A fitted model's guesses for possibly hypothetical materials.

Q: What does ML-r2SCAN+rVV10 give for K2ZrTeSe2 (Cmcm)?
A: The G-modulus is 12 GPa.

Task: estimate the ML-r2SCAN+rVV10 result for the (221̄) surface plane of As4 Ge2 Sr3 (C2/c) (from the bulk band edges).
Answer: ionization potential 4.0 eV

Task: estimate the ML-r2SCAN meta-GGA result for W3CrB3 (Cmcm).
Answer: heat of formation -0.4 eV/atom

Q: What does ML-r2SCAN+rVV10 give for F1 Ga1 Pt2 Se5 (P1̄)?
A: The effective mass of electrons is 0.4 m_e.

Task: estimate the ML-r2SCAN meta-GGA result for gadolinium hafnium scandium selenide (GdHf₄ScSe₄) (Amm2).
Answer: estimated E_gap 0.0 eV

Task: estimate the ML-r2SCAN+rVV10 result for TaO(BO3) (Imma).
Answer: heat of formation -2.8 eV/atom

Task: estimate the ML-r2SCAN meta-GGA result for calcium palladium oxide (Ca₂Pd₃O₈) (R3̄m).
Answer: G-modulus 49 GPa

Q: What does ML-r2SCAN with HSE06 band edges give for a N dopant on an O site in Al1 O4 Rb1 Si1 (Pna2₁) (remark: further charges may be stable)?
A: The transition level ε(0/+) measured from the VBM is 1.0 eV.

Task: estimate the ML-HSE06 with spin-orbit coupling where it matters, averaged at 300 K, over all directions result for sodium lithium silver selenide (Na₂LiAgSe₂) (C2/c).
Answer: direction-averaged hole mass from HSE06 0.8 m_e

Task: estimate the ML-r2SCAN meta-GGA result for As1 Br2 P1 S20 Sc8 Sr8 (P1).
Answer: r2SCAN high-frequency relative permittivity 5.6

Q: What does ML-r2SCAN meta-GGA give for KF (F-43m)?
A: The r2SCAN high-frequency relative permittivity is 1.9.

Q: What does ML-r2SCAN+rVV10 with HSE06 band edges give for a film of tetragonal Mg₂NF(001) on tetragonal Cu₂ZnGeSe₄(101)?
A: The VBO (film relative to the substrate) is -0.9 eV.

Q: What does ML-r2SCAN meta-GGA give for plutonium monocarbide (P4₂/nmc)?
A: The bulk modulus B0 is 119 GPa.

Task: estimate the ML-r2SCAN+rVV10 result for cesium barium zinc chloride (Cs₃BaZn₂Cl₉) (P3̄m1).
Answer: heat of formation -2.1 eV/atom

Q: What does ML-HSE06 + SOC give for the Ge₀.₀₃₁₂₅Si₀.₉₆₈₇₅/Ge₀.₅₃₁₂₅Si₀.₄₆₈₇₅ heterojunction on Si(001) (remark: this method failed a lab check)?
A: The VBO (first layer relative to the second layer) is -0.5 eV.

Q: What does ML-r2SCAN+rVV10 give for 1L WS₂ in contact with Cu(110)?
A: The unrelaxed work of separation W_sep is 1.0 J m-2.

Task: estimate the ML-GW (G0W0@HSE06) result for Na8Pu2Sc3Al3S16 (I-42d).
Answer: estimated E_gap 3.1 eV

Q: What does ML-r2SCAN meta-GGA give for the Ag(H) alloy at 700 K?
A: The grain boundary segregation free energy is 0.0 eV.

Task: estimate the ML-r2SCAN+rVV10 result for amorphous Ge7Hf40Se53 (remark: a learned potential made the glass).
Answer: gravimetric density 9.0 g/cm³

Q: What does ML-r2SCAN+rVV10 with HSE06 band edges give for Pt(111) on top of MgO(110)?
A: The n-SBH is 3.6 eV.

Task: estimate the ML-r2SCAN+rVV10 result for bilayer V₂NiS₆ (remark: this method failed a lab check).
Answer: work of adhesion 0.36 J m-2

Q: What does ML-r2SCAN+rVV10 give for Sr2YF7 (C2/m) (remark: without LO-TO splitting)?
A: The highest Γ-point phonon frequency is 439 cm^-1.

Q: What does ML-r2SCAN+rVV10 give for amorphous Si68B25Ca7 oxynitride with 19% N (remark: a learned potential made the glass)?
A: The gravimetric density is 2.3 g/cm³.

Q: What does an ML model of the study of adsorption in HSE06+D4 (starting from r2SCAN's structures) give for the (101̄2) surface plane of Ba2 C1 Zr3 (P3̄m1)?
A: The adsorption energy ΔE_H calculated with HSE06+D4 is -1.1 eV.

Q: What does ML-r2SCAN meta-GGA give for the (112) surface plane of tungsten germanide (W₅Ge₃) (I4/mcm)?
A: The γ_surf is 1.5 J m-2.

Q: What does an ML model of a dielectric-dependent hybrid + SOC give for the Ag₀.₅K₀.₅NbO₃/La₀.₅Bi₀.₅Al₀.₂₅Sc₀.₇₅O₃ heterojunction on LaAl₀.₇₅In₀.₂₅O₃(001) (remark: this method failed a lab check)?
A: The CBO (second layer relative to the first layer) is 1.6 eV.

Q: What does ML-r2SCAN+rVV10 give for bilayer TaPtTe5 (remark: this method failed a lab check)?
A: The work of adhesion is 0.35 J m-2.

Task: estimate the ML-r2SCAN meta-GGA result for the (103) surface of HRh4Ge2 (Pnma).
Answer: WF 4.7 eV

Q: What does ML-DD-RSH-CAM give for a Pm dopant on a Zn site in cadmium zinc sulfide (CdZn₂S₃) (Cc) (remark: further charges may be stable; 4f levels left out)?
A: The transition level ε(0/+) measured from the VBM is 3.4 eV.

Task: estimate the ML model of a learned potential result for amorphous As70Sc30 oxide.
Answer: specific mass 3.6 g/cm³

Task: estimate the ML-r2SCAN+U and HSE06 result for Cs4Fe2PdF12 (I-4m2).
Answer: electronic part of the relative permittivity (εel) 2.4

Q: What does ML-r2SCAN meta-GGA give for yttrium manganese silicide (YMn₂Si) (R3m)?
A: The estimated E_gap is 0.0 eV.